Estimates, from a fitted model

For each compound: ML-estimated bandgap [eV]; ML-estimated volume per atom [Å^3]; ML-estimated total thermal conductivity [W/(m K)]; ML-estimated elastic modulus E [GPa]
BaEu2Si3O10: 3.50 13.69 3.28 126
RbCd₄Au₅O₁₂: 2.00 14.28 2.86 96
CsCl0.2Br0.8: 7.09 39.2 0.72 21.4
Al₀.₇Ga₀.₃P: 2.44 20.4 26.7 126
Mg₀.₀₃₇₈Si₀.₀₄₆Sn₀.₀₀₉Ge₀.₉₀₇₂: 0.73 22.8 5.4 95
Ca₀.₆₉Eu₀.₀₀₁MgSi₂.₃₀₉O₆: 7.94 11.10 3.83 166
Sr₀.₃Ca₂.₇B₂N₄: 3.73 14.07 3.82 106
Co₅BrO₆: 2.39 11.04 4.41 147
TmAg₂Pd₅C₃N₉: 1.87 13.56 3.02 72
KZn₂BiF₂O₃: 3.50 14.54 1.40 80
TaNaS₂O₇: 4.24 13.66 2.04 55
SmGe₆₆: 0.67 22.7 9.5 100
SrCrS₂: 1.38 22.1 2.11 68
Zn₀.₆Ga₀.₇P₀.₄S₀.₃: 1.65 19.58 3.10 100
Ho₁.₈₉Te₃In₀.₁₁: 0.96 32.0 1.01 60
CdHg3(SCl2)2: 2.68 25.9 0.395 27.7